Surrogate-model predictions

Sr2PdO3 (001) (Immm) with an AlP (110) (F-43m) overlayer was studied in estimated r2SCAN+rVV10, where its work of interfacial separation equals 0.99 J m⁻².
SrGd2O4 (001) (Pnma) with a NiSi3P4 (100) (I-42m) overlayer was studied in estimated r2SCAN+rVV10, where its work of interfacial separation equals 0.73 J m⁻².
ZnO (11-20) (P6_3mc) with a CuBSe2 (101) (I-42d) overlayer was studied in estimated r2SCAN+rVV10, where its work of interfacial separation equals 1.02 J m⁻².
YPtSb (110) (F-43m) with an Ag3Sn (100) (Pmmn) overlayer was studied in estimated r2SCAN+rVV10 (remark: this method failed a lab check: work of separation), where its work of interfacial separation equals 1.58 J m⁻².
Within estimated r2SCAN+rVV10, Pnma Cr3C2(001) on Cmcm BaPd(010) is found to have a work of interfacial separation of 1.43 J m⁻².
P4/mmm FePt(001) on P4/mmm FePd(101) was studied in estimated r2SCAN+rVV10, where its work of interfacial separation equals 4.36 J m⁻².
As2Te3 (100) (C2/m) with a TiAlN2 (001) (P4/mmm) [rock salt (100)] overlayer was studied in estimated r2SCAN+rVV10 (remark: this method failed a lab check: work of separation), where its work of interfacial separation equals 0.84 J m⁻².
Within estimated r2SCAN+rVV10, Im-3m W(110) on Pnma PdSi(011) is found to have a work of interfacial separation of 3.76 J m⁻².
TiS3 (001) (P2_1/m) with a TmAu (100) (Pm-3m) overlayer was studied in estimated r2SCAN+rVV10 (remark: this method failed a lab check: work of separation), where its work of interfacial separation equals 2.98 J m⁻².
LaYO3 (100) (Pnma) with a Sr3P4 (100) (Fdd2) overlayer was studied in estimated r2SCAN+rVV10, where its work of interfacial separation equals 1.33 J m⁻².
Within estimated r2SCAN+rVV10, TiSi2 (001) (Cmcm) with a NbO (100) (Pm-3m) overlayer is found to have a work of interfacial separation of 3.4 J m⁻².
Li (110) (Im-3m) with a Ti2InN (0001) (P6_3/mmc) overlayer was studied in estimated r2SCAN+rVV10, where its work of interfacial separation equals 2.21 J m⁻².
LaRh2 (111) (Fd-3m) with a LaZn (110) (Pm-3m) overlayer was studied in estimated r2SCAN+rVV10, where its work of interfacial separation equals 2.37 J m⁻².
SnO2 (101) (P4_2/mnm) with a TiGe2 (001) (Fddd) overlayer was studied in estimated r2SCAN+rVV10 (remark: this method failed a lab check: work of separation), where its work of interfacial separation equals 2.2 J m⁻².
AlGaN2 (100) (Pmc2_1) [wurtzite (11-20)] with a BiVO4 (010) (Pbcn) overlayer was studied in estimated r2SCAN+rVV10, where its work of interfacial separation equals 2.22 J m⁻².
ZnIn2Se4 (100) (I-4) with a Ca (100) (Fm-3m) overlayer was studied in estimated r2SCAN+rVV10 (remark: this method failed a lab check: work of separation), where its work of interfacial separation equals 2.58 J m⁻².
SnTe (100) (Fm-3m) with a LaGa2 (10-11) (P6/mmm) overlayer was studied in estimated r2SCAN+rVV10 (remark: this method failed a lab check: work of separation), where its work of interfacial separation equals 1.13 J m⁻².
the interface between Pt (111) and V-terminated SrVO3 (001) was studied in estimated r2SCAN+rVV10 (remark: this method has passed no lab check, and failed one on pairs that react), where its work of separation (WoS) equals 1.6 J m⁻².
GaSe (0001) (P-6m2) with a Nb4O5 (201) (P4_2/nmc) overlayer was studied in estimated r2SCAN+rVV10 (remark: this method failed a lab check: work of separation), where its work of interfacial separation equals 0.47 J m⁻².
Within estimated r2SCAN+rVV10, TlInS2 (10-12) (P6_3/mmc) with a W2B (001) (I4/mcm) overlayer (remark: this method failed a lab check: work of separation) is found to have a work of interfacial separation of 2.68 J m⁻².
Within estimated r2SCAN+rVV10, BP (100) (F-43m) with a NdS (100) (Fm-3m) overlayer (remark: this method failed a lab check: work of separation) is found to have a work of interfacial separation of 1.82 J m⁻².
CuAu3 (111) (Pm-3m) with a CuSe2 (010) (Pnnm) overlayer was studied in estimated r2SCAN+rVV10, where its work of interfacial separation equals 1.11 J m⁻².
TlBiTe2 (10-14) (R-3m) with a Cs (110) (Im-3m) overlayer was studied in estimated r2SCAN+rVV10 (remark: this method failed a lab check: work of separation), where its work of interfacial separation equals 0.75 J m⁻².
Within estimated r2SCAN+rVV10, the interface between Ir (001) and LaInO3 (100) (remark: this method failed a lab check: a work of adhesion's change between two substrates) is found to have a work of separation (WoS) of 2.42 J m⁻².
Sb(0001) on YF3(001) (β-YF3 structure) was studied in estimated r2SCAN+rVV10 (remark: this method failed a lab check: a work of adhesion's change between two substrates), where its work of separation (WoS) equals 0.29 J m⁻².
K2Se (110) (Fm-3m) with a Nb3Sn (110) (Pm-3n) overlayer was studied in estimated r2SCAN+rVV10 (remark: this method failed a lab check: work of separation), where its work of interfacial separation equals 1.28 J m⁻².
Within estimated r2SCAN+rVV10, HfRu (110) (Pm-3m) with a Zr (0001) (P6_3/mmc) overlayer is found to have a work of interfacial separation of 4.13 J m⁻².
NiGe (001) (Pnma) with a CuTe (001) (Pmmn) overlayer was studied in estimated r2SCAN+rVV10, where its work of interfacial separation equals 0.66 J m⁻².
Within estimated r2SCAN+rVV10, BiSe2 (100) (C2/m) with a TiN (100) (Fm-3m) overlayer (remark: this method failed a lab check: work of separation) is found to have a work of interfacial separation of 1 J m⁻².
Within estimated r2SCAN+rVV10, AlB2 (0001) (P6/mmm) with a ThRh3 (110) (Pm-3m) overlayer is found to have a work of interfacial separation of 5.22 J m⁻².
Within estimated r2SCAN+rVV10, P63/mmc Ti(10-10) on I4/mmm Ba2PbO4(001) (remark: this method failed a lab check: work of separation) is found to have a work of interfacial separation of 4.05 J m⁻².
Co(0001) on PbO(001) (litharge structure) was studied in estimated r2SCAN+rVV10 (remark: this method failed a lab check: a work of adhesion's change between two substrates), where its work of separation (WoS) equals 1.04 J m⁻².